These calculated values have been blurred a little, so none is exact

Compound & Space group & System & Theory & Remark & Result \\
\hline
alpha-Al2O3 & R-3c & Ca on Al's site next to Hf on Al's site & approximate HSE06 & - & transition level above valence band (0/-1) 7.23 eV \\
m-HfO2 & - & Sr-on-Hf substitution complexed with an In-on-Hf substitution & approximate HSE06 & the host may rearrange around In_Hf–Sr_Hf(+2); the host may rearrange around In_Hf–Sr_Hf(0) & transition level above valence band (+2/0) 0.28 eV \\